ML-r²SCAN gives the (201̄) surface plane of NaAuS (space group #12) a surface energy γ of 0.26 J/m^2. ML-r2SCAN+rVV10 predicts that GeSbO₃(AsO₄) (space group #4) has a hole effective mass mh* of 8.8 m0. ML-r²SCAN gives a neutral Ga vacancy in Co6CuGa5 (space group Immm) (Ga-rich) an E_f of 2.01 eV. ML-PBEsol predicts that the (112) surface plane of ScSb₂Al₄ (space group #139) has an E_vac − EF of 4.16 eV. ML-r2SCAN+rVV10 gives the NdCd(110) [Pm3̄m]/BP(110) [F4̄3m] interface (remark: this method failed a lab check) a work of separation of 2.26 J/m^2. ML-r²SCAN predicts that tin in copper at 800 K has a grain boundary segregation free energy of -0.60 eV. ML-r2SCAN+rVV10 gives the Sb(011̄2)/ML phosphorene contact a work per unit area to rigidly separate the interface of 0.40 J/m^2. ML-r2SCAN with HSE06's shift predicts that a-Al₂O₃–ZrO₂ (58.7 mol% Al₂O₃, 41.3 mol% ZrO₂) (remark: a learned potential made the glass; this method failed a lab check) has a predicted Tauc gap of 5.54 eV. ML-r²SCAN predicts that crystalline TiVN2 on amorphous Al2O3 with 4.5 O/nm² between them (remark: a learned potential made the glass; this method failed a lab check) has a WF_eff of 5.63 eV. ML-r2SCAN+U gives Zn₂V₃O₈ (space group #166) a hole effective mass mh* of 4.2 m0. ML-r2SCAN+rVV10 gives Mo(110) on spinel-structured ZnAl₂O₄(001) (remark: this method failed a lab check) a work of separation of 1.30 J/m^2. ML-RPBE predicts that the (001) surface of Sc9B5Ge5 (space group P4/n) has a RPBE adsorption energy of H of -0.55 eV. ML-r2SCAN+U gives GaMo₄Te₄S₄ (space group #216) (remark: without LO-TO splitting) a top zone-centre optical mode of 414 cm⁻¹. ML-r²SCAN predicts that the (210) surface plane of P₂MoO₆ (space group #136) has a surface energy γ of 0.61 J/m^2. ML-r²SCAN gives MoRu on amorphous HfSiO4 (remark: a learned potential made the glass) an unrelaxed Wad of 1.51 J/m^2. ML-r²SCAN gives the (011) surface plane of CaCdBe(SeO₄)F₄ (space group #38) an ionisation energy of 8.05 eV.